Calculated results with some random noise added

According to approximate DFT-HSE06, Li on Zn's site next to Mg on Zn's site in wurtzite ZnO in P63mc (remark: Li_Zn probably holds its hole too weakly here) has a binding energy (positive if they attract) (Li_Zn(-1) + Mg_Zn(0) → Li_Zn–Mg_Zn(-1)) of -0.26 eV.

According to approximate DFT-HSE06, a F_i-C_Ga pair in gallium(III) nitride (remark: C_Ga–F_i can rearrange into a lower defect; F_i can rearrange into a lower defect) has a binding energy (positive if they attract) (C_Ga(+1) + F_i(0) → C_Ga–F_i(+1)) of 1.83 eV.

According to approximate DFT-HSE06, a vacancy of Ca next to a vacancy of Ca in CaF2 in Fm-3m (remark: v_Ca–v_Ca(-3) may not be converged) has a binding energy (positive if they attract) (v_Ca(-2) + v_Ca(-1) → v_Ca–v_Ca(-3)) of -0.13 eV.

At the approximate DFT-HSE06 level, a Na_Zn-Al_Zn pair in zinc-blende ZnS in F-43m shows a binding energy (positive if they attract) (Fermi level at mid-gap) of 0.16 eV.

At the approximate DFT-HSE06 level, an O_i-N_i pair in 4H-silicon carbide (remark: N_i–O_i can rearrange into a lower defect; N_i can rearrange into a lower defect) shows a binding energy (positive if they attract) (Fermi level at the conduction band's bottom) of 0.45 eV.

At the approximate DFT-HSE06 level, Cu on Ga's site next to Mg on Ga's site in zinc-blende GaAs in F-43m shows a binding energy (positive if they attract) (between neutral defects) of 0.36 eV.

According to approximate DFT-HSE06, a Zn_Al-S_N pair in aluminum nitride has a binding energy (positive if they attract) (S_N(+1) + Zn_Al(0) → S_N–Zn_Al(+1)) of 0.36 eV.

At the approximate DFT-HSE06 level, a H_i-B_Si pair in disilicon dinitride oxide in Cmc2_1 shows a binding energy (positive if they attract) (between neutral defects) of 5.17 eV.

According to approximate DFT-HSE06, a Zr_Hf-F_O pair in monoclinic hafnium dioxide has a binding energy (positive if they attract) (F_O(0) + Zr_Hf(0) → F_O–Zr_Hf(0)) of 0.55 eV.

At the approximate DFT-HSE06 level, a Cu_i-C_O pair in corundum (aluminium oxide) (remark: a level of C_O–Cu_i may be missing) shows a binding energy (positive if they attract) (between neutral defects) of 6.1 eV.

At the approximate DFT-HSE06 level, S on Si's site next to interstitial Si in diamond cubic Si in Fd-3m (remark: S_Si–Si_i(0) has rearranged away from the named sites) shows a binding energy (positive if they attract) (between neutral defects) of 4.59 eV.

At the approximate DFT-HSE06 level, an O_P-O_P pair in indium(III) phosphide shows a binding energy (positive if they attract) (O_P(0) + O_P(0) → O_P–O_P(0)) of 1.17 eV.

According to approximate DFT-HSE06, a H_i-Si_C pair in diamond (carbon) (remark: Si_C–H_i(0) is lower with its parts further apart) has a binding energy (positive if they attract) (between neutral defects) of -0.41 eV.

According to approximate DFT-HSE06, a F_i-B_Si pair in low quartz (silicon dioxide) (remark: B_Si–F_i(-2) is lower with its parts further apart; B_Si–F_i can rearrange into a lower defect; F_i can rearrange into a lower defect) has a binding energy (positive if they attract) (Fermi level at the conduction band's bottom) of -1.28 eV.

According to approximate DFT-HSE06, a C_O-C_O pair in bixbyite indium sesquioxide (remark: a level of C_O–C_O may be missing) has a binding energy (positive if they attract) (C_O(+2) + C_O(+2) + 2 e⁻ → C_O–C_O(+2)) of 4.99 eV.

At the approximate DFT-HSE06 level, a W_Mo-Cl_S pair in 2H-molybdenum(IV) sulfide in P6_3/mmc shows a binding energy (positive if they attract) (Cl_S(+1) + W_Mo(0) → Cl_S–W_Mo(+1)) of 0.33 eV.